amorphous Si51W22Lu19Ti8 oxide / ML-r2SCAN+rVV10 (remark: a learned potential made the glass) / Young's modulus 57 GPa
lithium triniobate (Cm) / ML-r²SCAN / electron effective mass 1.4 m_e
PtTe$_{2}$ monolayer supported on As (01$\bar{1}$2) / ML-r2SCAN+rVV10 / unrelaxed work of separation 0.4 J/m²
InGaS$_{3}$ (Cmc2$_{1}$), vanadium-for-In substitution / ML-r2SCAN+rVV10 with HSE06 band edges (remark: further charges may be stable) / transition level above valence band (0/-1) 2.2 eV
amorphous Mg57Sb43 oxynitride with 39% N / an ML model of a learned potential / density 4.3 g/cm³
Ba$_{2}$ZrO$_{4}$ (001)/GeAsSe (001) stack / ML-r2SCAN+rVV10 with HSE06 band edges / valence offset (film less substrate) 0.6 eV
Cu$_{3}$Au (111)/ZnF$_{2}$ (100) interface / ML-r2SCAN+rVV10 with HSE06 band edges / electron barrier 1.5 eV
Ag3SbS4 (P4/mmm) / ML-HSE06+D3 / predicted band gap 0.0 eV
La$_{3}$V gate on HfO$_{2}$ / ML-r²SCAN (remark: a learned potential made the glass) / unrelaxed work of separation 3.2 J/m²
Y$_{2}$MoO$_{3}$(SeO$_{3}$)$_{3}$ (Pnna) / ML-r2SCAN+rVV10 / electron effective mass 7 m_e
Cs$_{2}$AmNb$_{2}$O$_{7}$ (Cmcm) / ML-r²SCAN / formation energy -2.8 eV/atom
KBaSnNbO$_{6}$ (F$\bar{4}$3m) / ML-r²SCAN / electronic permittivity 4.5
hexagonal GaN (11$\bar{2}$0)/IrF$_{3}$ (0001) stack / ML-r2SCAN+rVV10 with HSE06 band edges / valence offset (film less substrate) -0.2 eV
Sn3N4 (P-43m) / ML-r2SCAN, quasi-harmonic to first order / mean linear thermal expansion at 300 K by r2SCAN 3 10⁻⁶/K
BaMg2Ti2As2O12 (P-1), at 300 K / ML-r²SCAN / isotopically pure lattice thermal conductivity 3 W/(m K)
P63/mmc Os(0001) on Im-3m W(110) / ML-r2SCAN+rVV10 (remark: this method failed a lab check) / work of separation 6.6 J/m²
Zr$_{3}$FeSi$_{2}$ (Fmm2), (113) slab / ML-r²SCAN / surface energy 2.0 J/m2
Hf3GeO8 (P-43m), interstitial O, in the growth that favours it most / ML-r2SCAN with HSE06 band edges (remark: further charges may be stable) / formation energy with Fermi level in mid gap 2.8 eV
C15H8Br4N2S (P-1) / ML-r2SCAN+rVV10 / formation energy 0.1 eV/atom
Ge3Se4 (P-3), (0001) surface, from the bulk band edges / ML-r²SCAN / ionization potential 5.4 eV
Al$_{0.8125}$Ga$_{0.1875}$P/AlAs$_{0.3125}$P$_{0.6875}$ grown on GaAs(110) / ML-HSE06 with spin–orbit coupling (remark: this method failed a lab check) / electron barrier from the first layer into the second 0.0 eV
TaSn$_{2}$ deposited on α-Ga$_{2}$O$_{3}$ (11$\bar{2}$0) / ML-r²SCAN / interface energy -0.4 J/m²
Ca$_{2}$Lu$_{2}$O$_{5}$ (Cmcm), (132) slab / ML-r2SCAN+rVV10 / surface energy 1.3 J/m2
LaAl$_{0.75}$Sc$_{0.25}$O$_{3}$/LaAlO$_{3}$ grown on CaZr$_{0.5}$Ge$_{0.5}$O$_{3}$(001) / an ML model of a dielectric-dependent hybrid with spin–orbit coupling (remark: this method failed a lab check) / hole barrier from the first layer into the second 0.0 eV